Estimates, from a fitted model

Columns: ML-estimated elastic constant C12 [gigapascals]; ML-estimated Debye temperature [kelvins]; ML-estimated bulk modulus [gigapascals]
MgTa₂Pb₃O₉ is 80, 330, 111
Zn0.74Fe0.18Mg0.08Al1.96In0.03O4 is 170, 740, 210
SeF₆ (selenium hexafluoride) [Im3̄m] is 3.0, 150, 6.0
GaF is 27, 270, 29.1
Cr₀.₉₂Co₀.₀₈ [Im3̄m] is 100, 590, 181
Zr₁.₀₁Cr₁.₉₉ is 90, 380, 140
Fe₀.₉W₀.₁PO₅ is 21, 470, 58
Rh₃Sb₇ is 62, 290, 120